These calculated values have been blurred a little, so none is exact

approximate HSE06 predicts that one Ca atom in place of a host Hf atom directly beside the Ti_Hf substitutional defect in monoclinic HfO2 (remark: the host may rearrange around Ca_Hf–Ti_Hf(+1); the host may rearrange around Ca_Hf–Ti_Hf(0)) has a +1/0 level, VBM-referenced of 0.49 eV. approximate HSE06 predicts that a nearest-neighbor pair of a Hf_Zr substitution and germanium replacing a zirconium atom in monoclinic ZrO2 in P21/c has a fixed-charge binding energy for Ge_Zr(0) + Hf_Zr(0) → Ge_Zr–Hf_Zr(0) of 0.01 eV. approximate HSE06 gives substitutional Zn on the Al site adjacent to a vacancy on the Al sublattice in sapphire (Al2O3) (remark: Zn_Al–v_Al(-4) may not be converged; Zn_Al–v_Al can rearrange into a lower defect; v_Al can rearrange into a lower defect) a pair binding energy for a Fermi level at mid-gap of -1.04 eV.